Machine-learning estimates, not calculations

Task: estimate the ML-DFT-HSE06 result for a pair made of a sulfur vacancy defect and zinc at the molybdenum position in molybdenite (moly disulfide) (P63/mmc, #194) (remark: shallow levels aren't counted).
Answer: trap level Et − Ev (-/2-) 0.96 eV